Estimated by a model fitted to DFT

ML-r2SCAN+rVV10 run on V3B2(100) on top of HfSiO4(110) (remark: this method failed a lab check: work of separation) finished: separation work = 1.8 J m⁻²
ML-r2SCAN+rVV10 run on P4/mmm FePt(001) on Fm-3m SrO(100) (remark: this method failed a lab check: work of separation) finished: separation work = 0.8 J m⁻²
ML-r2SCAN+rVV10 run on P63/mmc Cd(0001) on Pnnm CuSe2(101) finished: separation work = 0.8 J m⁻²
ML-r2SCAN+rVV10 run on Hf3Si2(111) on top of KBr(110) (remark: this method failed a lab check: work of separation) finished: separation work = 0.6 J m⁻²
ML-r2SCAN+rVV10 run on In(101) on top of BaSe3(100) (remark: this method failed a lab check: work of separation) finished: separation work = 1.2 J m⁻²
ML-r2SCAN+rVV10 run on BeSe(110) on top of BaO2(001) finished: separation work = 0.4 J m⁻²
ML-r2SCAN+rVV10 run on ScSb(100) on top of Pt3Ge(211) finished: separation work = 2.2 J m⁻²
ML-r2SCAN+rVV10 run on TiGe2(111) on top of TiAl(101) finished: separation work = 2.7 J m⁻²
ML-r2SCAN+rVV10 run on I41/amd Sn(110) on I-42d AgInSe2(110) (remark: this method failed a lab check: work of separation) finished: separation work = 0.6 J m⁻²
ML-r2SCAN+rVV10 run on SnO2(110) on top of Ag2O(100) finished: separation work = 1.2 J m⁻²
ML-r2SCAN+rVV10 run on Ni(111) on VN(001) (rock salt structure) (remark: this method has passed no lab check, and failed one on pairs that react) finished: ideal work of separation (W_sep) = 2.8 J m⁻²
ML-r2SCAN+rVV10 run on BeS(110) on top of InTaO4(010) finished: separation work = 0.8 J m⁻²